{"formula": "NbAlO₄", "sg": "C2/m", "case": "P atom occupying an O lattice site (P_O), in the growth that favours it most", "xc": "ML-r2SCAN with HSE06 band edges", "remark": "further charges may be stable", "formation energy (charge +1, Fermi level at VBM) [eV]": 1.2}
{"formula": "NbYO₄", "sg": "I4₁/a", "case": "N atom occupying an O lattice site (N_O), in the growth that favours it most", "xc": "ML-r2SCAN with HSE06 band edges", "remark": "further charges may be stable", "formation energy (charge +1, Fermi level at VBM) [eV]": 0.8}